Machine-learned estimates follow: all values approximate what the named method would give, and none is a calculation or measurement. Some random noise has been added.

If you need the relaxed work of adhesion for a layer of Ir(111) on a substrate of scheelite-type CaWO4(001) with 7.3e14 atoms/cm² of C sandwiched between them (remark: this method failed a lab check: a work of adhesion's change between two substrates), ML-estimated r2SCAN+rVV10 gives 0.4 J/m².
The short answer is that the ML-estimated r2SCAN+rVV10 impurity-modified work of separation for Mo2C(111) (ζ-Fe2N structure) coated with NiAl(110), with 6.1 atoms/nm² of C at the boundary (remark: this method has passed no lab check, and failed one on pairs that react) is about 2.75 J/m².
The relaxed work of separation (cost per unit area of detaching the film, with the impurity on the more favourable face) obtained with ML-estimated r2SCAN+rVV10 for CrB-type VB(101) covered first with O at a coverage of 2/3 ML and then with Au(111) (remark: this method has passed no lab check, and failed one on pairs that react) is 0.41 J/m2.
The ML-estimated r2SCAN value of the relaxed separation energy per unit area for In(101) on C54-type TiSi2(010) with 0.56 ML of B trapped beneath the film (remark: not checked against measurements) is 1.16 J/m2.
With exchange and correlation described by ML-estimated r2SCAN+rVV10, the relaxed work of separation for TiO2(110) (rutile structure) covered first with C at a dose of 1.3e15 cm^-2 and then with Al(001) (remark: this method failed a lab check: a work of adhesion's change between two substrates) is about 1.31 J/m2.
Using ML-estimated r2SCAN+rVV10, we find that the separation energy per unit area (after relaxation, impurity kept on the side that minimizes the energy) for Cu(111)/LiF(110) (rock salt structure) with 9.0 H atoms per square nanometre between film and substrate (remark: this method failed a lab check: a work of adhesion's change between two substrates) is 0.4 J/m².
According to ML-estimated r2SCAN+rVV10, the relaxed adhesion energy (work per area to split the interface, minimized over which surface keeps the impurity) for the Cu(111)/Ga2O3(010) (β-gallia structure) interface with 6.5 atoms of Ti per square nanometre (remark: this method failed a lab check: a work of adhesion's change between two substrates) equals about 2.7 J/m².
This section concerns NiAl(110)/VB(101) (CrB structure) with C at an areal density of 8.9 nm^-2 between film and substrate (remark: not checked against measurements), whose work of separation (relaxed, with the impurity staying on whichever surface gives the lower energy) in ML-estimated r2SCAN is about 2.05 J/m2.
The short answer is that the ML-estimated r2SCAN relaxed adhesion energy (work per area to split the interface, minimized over which surface keeps the impurity) for the Ir(001)/TiO2-ended BaTiO3(001) (cubic perovskite structure) interface after the addition of 4.7e14 O atoms per square centimetre (remark: not checked against measurements) is 0.7 J/m².
[ML-estimated r2SCAN+rVV10] The relaxed film-substrate work of separation for the CuPd(110)/X1 oxyorthosilicate-type La2SiO5(-101) stack with Cl at 12.4 atoms per nm² between the layers (remark: this method failed a lab check: a work of adhesion's change between two substrates) is 0.9 J/m².
ML-estimated r2SCAN+rVV10 puts the separation energy per unit area (after relaxation, impurity kept on the side that minimizes the energy) for the Al(111)/TiSi2(010) (C49 structure) interface with 8.0e14 atoms/cm² of Al (remark: this method has passed no lab check, and failed one on pairs that react) at about 2.3 J/m2.
System: the interface between Ce(001) and Zr-ended ZrB2(0001) (aluminium diboride structure) containing H at 2.9 atoms per nm² (remark: not checked against measurements); functional: ML-estimated r2SCAN; work of separation: 2.3 J/m2.
In ML-estimated r2SCAN+rVV10, the relaxed separation work associated with Pt(111) in contact with ZnO(10-10) (wurtzite structure) across an interface containing 2.0 B atoms per square nanometre (remark: this method failed a lab check: a work of adhesion's change between two substrates) is about 2.4 J/m².
We consider KBr(001) (rock salt structure) covered first with 9.4 atoms/nm² of Mn and then with Tl(0001) (remark: this method failed a lab check: a work of adhesion's change between two substrates), for which the ML-estimated r2SCAN+rVV10 relaxed separation work is about 0.34 J/m².
Note on the Cu(111)/B-ended ZrB2(0001) (aluminium diboride structure) boundary decorated with F at 4.9 atoms per nm² (remark: this method has passed no lab check, and failed one on pairs that react): relaxed adhesion energy (work per area to split the interface, minimized over which surface keeps the impurity) with ML-estimated r2SCAN+rVV10 is 2.13 J/m².
